These calculated values have been blurred a little, so none is exact.

Q: What is the approximate r²SCAN transition level above valence band (0/-2) for La on Hf's site next to Y on Hf's site in HfZrO4 (Pc, an ordered alloy)? A: about 0.37 eV.
If approximate HSE is used for interstitial manganese diffusion in Y2O3 (Ia-3, bixbyite, 2+ charge state, unpaired electrons: 5), the resulting migration barrier (in all three dimensions) is 0.81 eV.
The approximate r2SCAN+rVV10 work of separation for hexagonal ZrNi3(10-11) on a tetragonal Sr2TiO4(110) substrate (remark: this method failed a lab check: work of separation) is about 1.80 J/m².
Note that the approximate HSE transition level above valence band (-2/-3) for a complex of a magnesium atom occupying a silicon lattice site and a magnesium atom occupying a silicon lattice site in β-Si3N4 (P6_3/m) is 2.5 eV.
For the work of separation for CsCl-type PrCd(100) on a tetragonal Cu2HgGeS4(001) substrate (remark: this method failed a lab check: work of separation), the approximate r2SCAN+rVV10 value is 3.9 J/m².
